According to ML-DFT (r2SCAN), Na₅Co₂S₄Br (space group I4mm) has a modulus of hydrostatic compression of 35 GPa. At the ML-r²SCAN+U level, Mn₄Ge₂F₁₉ (space group Imm2) shows a modulus of hydrostatic compression of 35 GPa. According to ML-r²SCAN+rVV10, Ta₃Ga₅As₁₂Se₃ (space group P-3) has a modulus of hydrostatic compression of 39 GPa. According to ML-DFT (r2SCAN), Ir₄ZnAl₃ (space group R-3m) has a modulus of hydrostatic compression of 250 GPa.